- AlAs₁₋ₓSbₓ (x = 0.125)/AlₓGa₁₋ₓAs (x = 0.8125) heterostructure, (110) orientation, at the in-plane lattice constant of GaAs: ML-HSE06 with spin–orbit coupling (remark: this method failed a lab check) CBO (Al₀.₈₁₂₅Ga₀.₁₈₇₅As − AlAs₀.₈₇₅Sb₀.₁₂₅) 0.18 eV
- AlₓGa₁₋ₓN (x = 0.0625)/HgO heterostructure, (0001) orientation, at the in-plane lattice constant of GaN: ML-HSE06 with spin–orbit coupling (remark: this method failed a lab check) CBO (HgO − Al₀.₀₆₂₅Ga₀.₉₃₇₅N) -1.29 eV